Approximate values from a learned model for possibly hypothetical materials.

At the ML-r2SCAN level, Si in dilute solid solution in Ru (space group P6_3/mmc, hexagonal) shows a heat of solution from its element of -0.48 eV.
According to ML-r2SCAN+rVV10, the LiH(100)/In2Si2O7(110) interface (remark: this method failed a lab check) has a work of separation of 1.11 J/m².